crystal  space group  functional  Pugh's ductility index (B/G)
cubic BaCu₄Bi  #216  ML-DFT (r2SCAN)  4.14
tetragonal Mn₂Fe₅Zn  #139  ML-DFT (r2SCAN)  2.24
hexagonal NbPtGa  #194  ML-DFT (r2SCAN)  3.15
Hf4Mo2AsP  P-3m1  ML-DFT (r2SCAN)  2.00
tetragonal Mg₂HfO₄  #122  ML-DFT (r2SCAN)  3.17
CrMnB4  P6/mmm  ML-DFT (r2SCAN)  1.133
tetragonal Sr₂Ca₆As₂S₅  #139  ML-DFT (r2SCAN)  1.39
Hf2NiSi2  C2/m  ML-DFT (r2SCAN)  1.82
hexagonal GdV₆Sn₆  #191  ML-DFT (r2SCAN)  1.45
monoclinic Ti₂AlZn₂Pt₃  #6  ML-DFT (r2SCAN)  2.90
orthorhombic HfTi₄In  #65  ML-DFT (r2SCAN)  2.42
trigonal Mg₆Zn₉Cu₁₀Bi₅  #147  ML-DFT (r2SCAN)  2.73
SrBi2Se4  Cmcm  ML-r2SCAN+rVV10  2.31
trigonal MgCr₃Cu₂Hg₃F₁₈  #143  ML-r2SCAN+U  2.92
tetragonal Pt₇SnBi₂P₂  #139  ML-DFT (r2SCAN)  2.94
tetragonal BaSn₄Au₅  #123  ML-DFT (r2SCAN)  4.55
rhombohedral Ba₂SrZn₃F₁₂  #166  ML-DFT (r2SCAN)  2.96
orthorhombic Sc₂Zn₂O₅  #62  ML-DFT (r2SCAN)  2.60
tetragonal HfMo₂Al₄  #139  ML-DFT (r2SCAN)  1.63
triclinic ZrTi₄Al₅PdRh  #1  ML-DFT (r2SCAN)  1.99
hexagonal ordered CoIn₀.₅Ga₀.₅  #187  ML-DFT (r2SCAN)  2.12
monoclinic GeTa₂N₄  #9  ML-DFT (r2SCAN)  1.64
MgSnB12  Fm-3m  ML-DFT (r2SCAN)  1.59
monoclinic Sr₂Sb₂AsP₃  #12  ML-r2SCAN+rVV10  1.60
Ge2IrZn2  C2/m  ML-DFT (r2SCAN)  2.55
monoclinic PdTcCoIn  #12  ML-DFT (r2SCAN)  2.78
Sc4RuGa3  P4/mmm  ML-DFT (r2SCAN)  1.89
CaAg3Ge  P4/nmm  ML-DFT (r2SCAN)  3.59
tetragonal YZrPt₄  #123  ML-DFT (r2SCAN)  2.53
FrLiAl4Sb2Te4  I-4m2  ML-r2SCAN+rVV10  1.76
orthorhombic CuPdPt₂O₆  #65  ML-DFT (r2SCAN)  3.65
NiSi2Sb  P4/nmm  ML-r2SCAN+rVV10  2.33